Estimates, from a fitted model

For each compound: ML-estimated highest phonon frequency [wavenumbers]; ML-estimated total thermal conductivity [W/mK]; ML-estimated volume per atom [Å^3]; ML-estimated melting point [K]; ML-estimated energy of formation [eV/at.]
LuGa15O24, 777 6.2 10.55 1900 -2.4
BaTb2Ge2, 186 1.60 28.8 1800 -0.8
W<sub>0.95</sub>Pd<sub>0.05</sub>P<sub>2</sub> (C2/m), 508 14.7 14.71 1900 -0.41
Ni2AsHO5, 2037 4.99 10.64 1400 -1.4
Ni<sub>0.513</sub>Fe<sub>2.362</sub>Co<sub>0.1</sub>O<sub>4</sub>, 673 7.6 10.27 1700 -1.7
CrC<sub>6</sub>H<sub>6</sub>N<sub>4</sub>O<sub>2</sub>, 3112 2.67 11.69 590 -0.22
TeFeBi<sub>0.8</sub>Sm<sub>0.2</sub>PbO<sub>6</sub>, 724 1.24 14.99 1200 -1.4
La<sub>3</sub>Al<sub>0.96</sub>Ti<sub>0.04</sub>O, 360 22.2 25.4 1600 -1.4
Bi2 Br9 K3, 190 0.331 35.9 780 -1.3
Br1 Ge1 O1, 770 2.57 23.0 630 -1.3
Nb2 O8 W1, 1014 2.61 13.82 1600 -2.6
Li1 N1 Se1 Zr1, 579 4.22 15.79 1800 -1.6
Sr<sub>2</sub>Mn<sub>0.0592</sub>Fe<sub>0.6808</sub>Ni<sub>0.25</sub>Te<sub>0.9</sub>O<sub>6</sub>, 761 2.98 12.47 1800 -2.3
Ge1 K1 Li1 Se3 (Cmcm), 390 0.98 27.1 820 -0.9
Au1 K1 N2, 1450 2.83 19.70 750 0.08
B6 N9 Na1 Sr4, 1775 3.51 13.38 1600 -1.3